{"compound": "Ba2F8Ga", "space_group": "No. 12", "system": "(010) slab", "method": "ML-r2SCAN meta-GGA", "surface energy [J/m²]": 0.32}